Surrogate-model predictions

a body-centered cubic W (100)/D8m W<sub>5</sub>Si<sub>3</sub> (100) junction was studied in surrogate r²SCAN+rVV10, where its work of separation W<sub>sep</sub> equals 3.85 J m-2.
a tetragonal CoPt (001)/hexagonal Nb<sub>2</sub>AlC (0001) junction was studied in surrogate r²SCAN+rVV10, where its work of separation W<sub>sep</sub> equals 5.73 J m-2.
Within surrogate r²SCAN+rVV10, P-3m1 MgBe2N2(0001) on P63/mmc BN(0001) is found to have a work of separation W<sub>sep</sub> of 0.29 J m-2.
Within surrogate r²SCAN+rVV10, CuAu (101) in contact with Sn-terminated SrSnO<sub>3</sub> (010) (remark: this method failed a lab check: a work of adhesion's change between two substrates) is found to have a work of separation W<sub>sep</sub> of 1.3 J m-2.
an orthorhombic WTe<sub>2</sub> (001)/hexagonal Ta<sub>2</sub>GaC (0001) junction was studied in surrogate r²SCAN+rVV10, where its work of separation W<sub>sep</sub> equals 1.66 J m-2.
Within surrogate r²SCAN+rVV10, a matlockite-type NdOCl (001)/rhombohedral CdCN<sub>2</sub> (01-12) junction is found to have a work of separation W<sub>sep</sub> of 0.32 J m-2.
an orthorhombic TlAgTe (001)/hexagonal BN (0001) junction was studied in surrogate r²SCAN+rVV10, where its work of separation W<sub>sep</sub> equals 0.25 J m-2.
Within surrogate r²SCAN+rVV10, an orthorhombic perovskite SrNbO<sub>3</sub> (100)/cubic perovskite KMgH<sub>3</sub> (110) junction (remark: this method failed a lab check: work of separation) is found to have a work of separation W<sub>sep</sub> of 2.21 J m-2.
P42/mnm SnO2(100) on R-3m KHoS2(10-11) was studied in surrogate r²SCAN+rVV10, where its work of separation W<sub>sep</sub> equals 0.5 J m-2.
TiAl (101) in contact with YB<sub>2</sub> (10−11) was studied in surrogate r²SCAN+rVV10 (remark: this method has passed no lab check, and failed one on pairs that react), where its work of separation W<sub>sep</sub> equals 2.77 J m-2.
Within surrogate r²SCAN+rVV10, a hexagonal close-packed Lu (10-10)/B1 TbTe (100) junction is found to have a work of separation W<sub>sep</sub> of 1.57 J m-2.
Within surrogate r²SCAN+rVV10, a rhombohedral RbLuO<sub>2</sub> (0001)/cubic CdSe (110) junction is found to have a work of separation W<sub>sep</sub> of 0.31 J m-2.
Within surrogate r²SCAN+rVV10, I-4 ZnGa2Se4(001) on I-42m Cu2CdSnS4(001) is found to have a work of separation W<sub>sep</sub> of 0.94 J m-2.
Within surrogate r²SCAN+rVV10, an orthorhombic SrCaGe (100)/trigonal CaSb<sub>2</sub>O<sub>6</sub> (11-20) junction is found to have a work of separation W<sub>sep</sub> of 2.11 J m-2.
Within surrogate r²SCAN+rVV10, a hexagonal Ti<sub>2</sub>AlC (0001)/hexagonal Zr<sub>5</sub>Ge<sub>3</sub> (10-10) junction is found to have a work of separation W<sub>sep</sub> of 3.96 J m-2.
Al (001) in contact with N-terminated tungsten carbide-structured TaN (0001) was studied in surrogate r²SCAN+rVV10 (remark: this method has passed no lab check, and failed one on pairs that react), where its work of separation W<sub>sep</sub> equals 4.77 J m-2.
Within surrogate r²SCAN+rVV10, a trigonal Li<sub>2</sub>CeP<sub>2</sub> (0001)/zinc-blende BN (110) junction is found to have a work of separation W<sub>sep</sub> of 0.88 J m-2.
a hexagonal Ti<sub>2</sub>AlC (0001)/tetragonal Zr<sub>2</sub>Ni (211) junction was studied in surrogate r²SCAN+rVV10, where its work of separation W<sub>sep</sub> equals 3.89 J m-2.
a L12 ScRh<sub>3</sub> (110)/tetragonal Cr<sub>5</sub>B<sub>3</sub> (101) junction was studied in surrogate r²SCAN+rVV10, where its work of separation W<sub>sep</sub> equals 5.5 J m-2.
an orthorhombic RuSb<sub>2</sub> (110)/cubic Cu<sub>3</sub>TaSe<sub>4</sub> (110) junction was studied in surrogate r²SCAN+rVV10, where its work of separation W<sub>sep</sub> equals 0.79 J m-2.
a hexagonal Ti<sub>2</sub>AlC (0001)/triclinic CaGe<sub>2</sub>O<sub>5</sub> (010) junction was studied in surrogate r²SCAN+rVV10 (remark: this method failed a lab check: work of separation), where its work of separation W<sub>sep</sub> equals 2.82 J m-2.
a monoclinic Pt<sub>5</sub>Se<sub>4</sub> (001)/cubic ZnSe<sub>2</sub> (110) junction was studied in surrogate r²SCAN+rVV10 (remark: this method failed a lab check: work of separation), where its work of separation W<sub>sep</sub> equals 0.72 J m-2.
Within surrogate r²SCAN+rVV10, a hexagonal Y<sub>5</sub>Ge<sub>3</sub> (10-10)/tetragonal SrHBr (001) junction (remark: this method failed a lab check: work of separation) is found to have a work of separation W<sub>sep</sub> of 0.47 J m-2.
Within surrogate r²SCAN+rVV10, I-42m Cu2ZnGeSe4(001) on Pnma LaScO3(001) is found to have a work of separation W<sub>sep</sub> of 0.78 J m-2.
an orthorhombic CrB (010)/NaCl-type NaI (100) junction was studied in surrogate r²SCAN+rVV10 (remark: this method failed a lab check: work of separation), where its work of separation W<sub>sep</sub> equals 0.66 J m-2.
a W5Si3-type V<sub>5</sub>Si<sub>3</sub> (101)/trigonal CdAs<sub>2</sub>O<sub>6</sub> (10-11) junction was studied in surrogate r²SCAN+rVV10 (remark: this method failed a lab check: work of separation), where its work of separation W<sub>sep</sub> equals 3.16 J m-2.
a cubic GaP (111)B/hexagonal Li<sub>3</sub>As (10-10) junction was studied in surrogate r²SCAN+rVV10, where its work of separation W<sub>sep</sub> equals 1.09 J m-2.
Pnma TiB(001) on Pbcn FeAl3Si2(001) was studied in surrogate r²SCAN+rVV10, where its work of separation W<sub>sep</sub> equals 4.24 J m-2.
a D019 Ti<sub>3</sub>Al (10-10)/body-centered cubic Na (110) junction was studied in surrogate r²SCAN+rVV10, where its work of separation W<sub>sep</sub> equals 1.23 J m-2.
Within surrogate r²SCAN+rVV10, a rhombohedral BaNiF<sub>6</sub> (11-20)/tetragonal Th<sub>2</sub>N<sub>2</sub>Te (101) junction is found to have a work of separation W<sub>sep</sub> of 1.91 J m-2.
a tetragonal Nb<sub>4</sub>N<sub>5</sub> (100)/A15 W (111) junction was studied in surrogate r²SCAN+rVV10, where its work of separation W<sub>sep</sub> equals 4.32 J m-2.
a monoclinic Pt<sub>6</sub>Si<sub>5</sub> (001)/B2 PrCd (111) junction was studied in surrogate r²SCAN+rVV10, where its work of separation W<sub>sep</sub> equals 3.05 J m-2.